Machine-learning estimates for materials that may not exist (not simulated directly)

Within ML-HSE06 + SOC, Zn0.5Cd0.5Se/Al0.625Ga0.375Sb, pseudomorphic on GaSb(001) (remark: this method failed a lab check) is found to have a band offset VBM(first layer) − VBM(second layer) of -1.15 eV. Within ML-r2SCAN+rVV10, amorphous Ge41Sb14Se45 (remark: a learned potential made the glass) is found to have a ΔE_form of -0.08 eV atom⁻¹. amorphous Hf46Ta40Y14 oxide was studied in ML-r2SCAN+rVV10 (remark: a learned potential made the glass), where its mass per unit volume equals 8.32 g/cm³. Within ML-r²SCAN, a-Al0.76Si0.17Y0.07O1.585 (remark: a learned potential made the glass) is found to have a low-frequency dielectric constant of 8.3. Within ML-r²SCAN, Li2CaNb4O8 in P2/m is found to have a hole effective mass m_p* of 0.74 m₀. Within ML-r²SCAN, SrNi5Ga2 in Immm is found to have an estimated electronic band gap of 0.00 eV. trigonal La5Be3Co10B2Ru5 in P-3m1 was studied in ML-r²SCAN, where its formation energy equals -0.12 eV atom⁻¹. monoclinic YCu6Si8Ag3Rh18 in P21/c was studied in ML-r²SCAN, where its formation energy equals -0.54 eV atom⁻¹. a-Zn0.59In0.2Ga0.14Mg0.07O1.17 was studied in ML-r²SCAN (remark: a learned potential made the glass), where its low-frequency dielectric constant equals 13.0. Within ML-HSEsol, tetragonal BeCa3Te4 in I-42m is found to have an estimated electronic band gap of 3.06 eV. a-SiO2/a-HfO2 (oxide layer: 75% Sc + 25% Po) was studied in ML-r²SCAN (remark: a learned potential made the glass; this method failed a lab check; the HfO2 is largely crystalline), where its threshold-voltage change (ΔV_TH) equals -0.556 V. P-3m1 Ce2N2Se(01-11) on Pm-3m CsCl(100) was studied in ML-r2SCAN+rVV10 with HSE06 band edges, where its band offset VBM(film) − VBM(substrate) equals 2.82 eV.